Surrogate-model predictions

crystal, functional, work of separation [J/m2]
orthorhombic LaCrO3(100) covered by double perovskite Ca3WO6(010), surrogate r2SCAN+rVV10, 3